Surrogate-model predictions

monoclinic HfO₂, B_Hf–W_Hf by estimated DFT-HSE06 (remark: shallow levels aren't counted) => (2−/3−) thermodynamic transition level above the valence band edge 5.25 eV
4H-SiC (space group P6₃mc), C_Si–Niᵢ by surrogate DFT-HSE06 (remark: shallow levels aren't counted) => (0/−) thermodynamic transition level above the valence band edge 2.75 eV
alpha-quartz SiO₂, V_O–Hᵢ by estimated DFT-HSE06 (remark: shallow levels aren't counted) => (+/0) thermodynamic transition level above the valence band edge 5.48 eV